# Surrogate-model predictions for real and hypothetical materials

With ML-r2SCAN+rVV10, we obtain for the S–Mn exchange defect in barium manganese sulfide (BaMnS3) [C2/c, #15] (charge: 0) a formation energy of a close antisite pair of 3.05 eV.